# Predictions of a model fitted to DFT for real and hypothetical materials

the aluminum nitride/In0.0625Al0.3125Ga0.625N heterojunction (substrate: In0.125Al0.875N(0001)) was studied in ML-HSE06 with spin–orbit coupling (remark: this method failed a lab check), where its barrier height for holes going from the first layer to the second layer equals -0.5 eV.
the aluminum phosphide/MgS1−xSex (x = 0.1875) heterojunction (substrate: In0.1875Al0.8125P(001)) was studied in ML-HSE06 with spin–orbit coupling (remark: this method failed a lab check), where its barrier height for holes going from the first layer to the second layer equals 1.4 eV.
Si0.9375Ge0.0625/Si0.25Ge0.75 on Si0.25Ge0.75(001) was studied in ML-HSE06 with spin–orbit coupling (remark: this method failed a lab check), where its barrier height for holes going from the first layer to the second layer equals -0.4 eV.
the Si1−xGex (x = 0.71875)/ZnS0.125Se0.8125Te0.0625 heterojunction (substrate: Si0.25Ge0.75(001)) was studied in ML-HSE06 with spin–orbit coupling (remark: this method failed a lab check), where its barrier height for holes going from the first layer to the second layer equals 1.1 eV.
Within ML-HSE06 with spin–orbit coupling, the Hg0.125Zn0.6875Cd0.1875S/InxAl1−xP (x = 0.75) heterojunction (substrate: Ge(110)) (remark: this method failed a lab check) is found to have a barrier height for holes going from the first layer to the second layer of -0.9 eV.
Within ML-HSE06 with spin–orbit coupling, In0.125Al0.875N/GaSb on Al0.1875Ga0.8125N(0001) (remark: this method failed a lab check) is found to have a barrier height for holes going from the first layer to the second layer of -2.3 eV.
the silicon/ZnS0.6875Se0.0625Te0.25 heterojunction (substrate: GaAs(001)) was studied in ML-HSE06 with spin–orbit coupling (remark: this method failed a lab check), where its barrier height for holes going from the first layer to the second layer equals 0.6 eV.
the AlAs1−xSbx (x = 0.75)/In0.4375Al0.4375Ga0.125Sb heterojunction (substrate: AlAs0.125Sb0.875(110)) was studied in ML-HSE06 with spin–orbit coupling (remark: this method failed a lab check), where its barrier height for holes going from the first layer to the second layer equals -0.5 eV.
the CdxMg1−xSe (x = 0.3125)/Hg0.5625Zn0.25Mg0.1875S heterojunction (substrate: GaAs(001)) was studied in ML-HSE06 with spin–orbit coupling (remark: this method failed a lab check), where its barrier height for holes going from the first layer to the second layer equals 0.0 eV.
In0.25Ga0.75As/AlSb on In0.25Ga0.75As(001) was studied in ML-HSE06 with spin–orbit coupling (remark: this method failed a lab check), where its barrier height for holes going from the first layer to the second layer equals -0.6 eV.
the ZnxCd1−xSe (x = 0.3125)/AlxGa1−xSb (x = 0.25) heterojunction (substrate: InP(001)) was studied in ML-HSE06 with spin–orbit coupling (remark: this method failed a lab check), where its barrier height for holes going from the first layer to the second layer equals -1.6 eV.
Within ML-HSE06 with spin–orbit coupling, the AlxGa1−xAs (x = 0.8125)/AlxGa1−xP (x = 0.5625) heterojunction (substrate: InP(001)) (remark: this method failed a lab check) is found to have a barrier height for holes going from the first layer to the second layer of 0.1 eV.
Within ML-HSE06 with spin–orbit coupling, the gallium arsenide/In0.0625Ga0.9375P0.25Sb0.75 heterojunction (substrate: Si0.1875Ge0.8125(001)) (remark: this method failed a lab check) is found to have a barrier height for holes going from the first layer to the second layer of -0.9 eV.
Within ML-HSE06 with spin–orbit coupling, the InAs1−xSbx (x = 0.5)/InxAl1−xSb (x = 0.4375) heterojunction (substrate: GaAs0.4375Sb0.5625(110)) (remark: this method failed a lab check) is found to have a barrier height for holes going from the first layer to the second layer of -0.1 eV.
Cd0.25Mg0.75Se0.6875Te0.3125/In0.875Al0.125As on GaSb(001) was studied in ML-HSE06 with spin–orbit coupling (remark: this method failed a lab check), where its barrier height for holes going from the first layer to the second layer equals -0.9 eV.
the Si1−xGex (x = 0.1875)/Al0.25Ga0.75As0.625Sb0.375 heterojunction (substrate: GaAs(110)) was studied in ML-HSE06 with spin–orbit coupling (remark: this method failed a lab check), where its barrier height for holes going from the first layer to the second layer equals -0.4 eV.
Within ML-HSE06 with spin–orbit coupling, the Al0.4375Ga0.5625As0.25Sb0.75/ZnS1−xTex (x = 0.625) heterojunction (substrate: GaSb(001)) (remark: this method failed a lab check) is found to have a barrier height for holes going from the first layer to the second layer of 0.6 eV.
the zinc telluride/gallium arsenide heterojunction (substrate: Si0.03125Ge0.96875(001)) was studied in ML-HSE06 with spin–orbit coupling (remark: this method failed a lab check), where its barrier height for holes going from the first layer to the second layer equals 0.3 eV.
Within ML-HSE06 with spin–orbit coupling, In0.4375Ga0.5625P/Si0.875Ge0.125 on AlP(001) (remark: this method failed a lab check) is found to have a barrier height for holes going from the first layer to the second layer of -0.1 eV.
the In0.375Al0.625As0.875P0.125/AlAs1−xSbx (x = 0.3125) heterojunction (substrate: AlAs0.75Sb0.25(001)) was studied in ML-HSE06 with spin–orbit coupling (remark: this method failed a lab check), where its barrier height for holes going from the first layer to the second layer equals -0.3 eV.
Within ML-HSE06 with spin–orbit coupling, the In0.75Al0.25As0.875Sb0.125/aluminum antimonide heterojunction (substrate: Al0.8125Ga0.1875Sb(001)) (remark: this method failed a lab check) is found to have a barrier height for holes going from the first layer to the second layer of -0.1 eV.
Within ML-HSE06 with spin–orbit coupling, Zn0.75Mg0.25Te/Hg0.375Cd0.625S0.375Se0.625 on ZnTe(001) (remark: this method failed a lab check) is found to have a barrier height for holes going from the first layer to the second layer of 0.5 eV.
Within ML-HSE06 with spin–orbit coupling, the In0.0625Al0.125Ga0.8125N/aluminum nitride heterojunction (substrate: GaN(10−10)) (remark: this method failed a lab check) is found to have a barrier height for holes going from the first layer to the second layer of 0.6 eV.
Within ML-HSE06 with spin–orbit coupling, CdS0.0625Se0.3125Te0.625/CdTe on CdTe(110) (remark: this method failed a lab check) is found to have a barrier height for holes going from the first layer to the second layer of -0.1 eV.